Machine-learning estimates, not calculations

film of Ru (10-11) on SiTe2 (01-11) by ML-r²SCAN+rVV10 => work of separation 3.29 J/m²
film of Ta (100) on MgTa2O6 (100) by ML-r²SCAN+rVV10 (remark: this method failed a lab check: work of separation) => work of separation 2.06 J/m²
film of YSi (010) on triclinic HfZrO4 (110) [baddeleyite (110)] by ML-r²SCAN+rVV10 (remark: this method failed a lab check: work of separation) => work of separation 1.39 J/m²
film of bcc W (110) on HfB12 (111) by ML-r²SCAN+rVV10 => work of separation 6.66 J/m²
film of Hf (0001) on GeSb2Te4 (0001) by ML-r²SCAN+rVV10 (remark: this method failed a lab check: work of separation) => work of separation 1.88 J/m²
Ta (110)–KBr (001) interface by ML-r²SCAN+rVV10 (remark: this method failed a lab check: a work of adhesion's change between two substrates) => work of separation 0.48 J/m²
film of Mo2GaC (0001) on ScPt3 (111) by ML-r²SCAN+rVV10 => work of separation 4.71 J/m²
Pm-3n Mo3Ge(110) on P42/mmc PtS(101) by ML-r²SCAN+rVV10 (remark: this method failed a lab check: work of separation) => work of separation 3.04 J/m²
film of ScB2 (10-11) on Bi2Te2Se (0001) by ML-r²SCAN+rVV10 (remark: this method failed a lab check: work of separation) => work of separation 0.86 J/m²
film of Mo3Ga (100) on Ir (100) by ML-r²SCAN+rVV10 => work of separation 5.38 J/m²
film of Rh (110) on TiS2 (0001) by ML-r²SCAN+rVV10 (remark: this method failed a lab check: work of separation) => work of separation 2.13 J/m²
film of LaCd (100) on TmIn3 (100) by ML-r²SCAN+rVV10 => work of separation 2.06 J/m²